Estimated by a model fitted to DFT

* cubic RuS₂(100) on cubic Cs₂TeBr₆(100): ML-predicted r2SCAN+rVV10 work per unit area to separate the interface into two free surfaces 0.3 J m⁻²
* CuPd(110)/CaTiO₃(001): ML-predicted r2SCAN+rVV10 (remark: this method failed a lab check: a work of adhesion's change between two substrates) reversible work per unit area to separate the interface into two free surfaces 1.2 J m⁻²
* bcc Cr(100) on half-Heusler LiZnN(110): ML-predicted r2SCAN+rVV10 (remark: this method failed a lab check: work of separation) work per unit area to separate the interface into two free surfaces 2.4 J m⁻²
* Fm-3m ScSe(100) on Fm-3m TaC(100): ML-predicted r2SCAN+rVV10 work per unit area to separate the interface into two free surfaces 1.4 J m⁻²